Estimates, from a fitted model

Columns: ML-estimated fundamental gap [eV]; ML-estimated fusion temperature [K]; ML-estimated bulk modulus [GPa]; ML-estimated coefficient of thermal conductivity [W/mK]; ML-estimated Debye temperature [K]
Na₂ZnS₂, 3.56 1206 34.9 2.14 309
Cl₇Re₃Te₇, 1.07 800 24.2 1.41 155
Ag2.98Na0.02WClO4, 2.81 942 59 0.72 158
Cs₂Zn₄Si₃S₁₁, 4.03 1200 27.5 1.16 248
HfTe₈Se₁₈Sn₃, 0.91 770 27.5 0.54 169
CsYTi₂O₆, 3.37 1814 115 1.93 454
Na₂BeSnS₄ (R3c), 2.92 1081 30.3 1.55 254
Ca₀.₀₄Zn₁.₉₆PdO₄, 1.77 1532 174 5.1 420